Surrogate-model predictions

Within surrogate r2SCAN+rVV10, Fm-3m Pb(100) on I41md TaAs(001) is found to have a work of interfacial separation of 2.6 J/m².

Within surrogate r2SCAN+rVV10, Fm-3m ThO2(111) on P21/c BaO2H2(001) is found to have a work of interfacial separation of 0.97 J/m².